Compound & Symmetry & System & Theory & Remark & (+/0) defect level above the top of the valence band [eV] \\
\hline
Pb2SiS4 & Fdd2 & interstitial Si & ML-HSE06 & further charges may be stable & 1.8 \\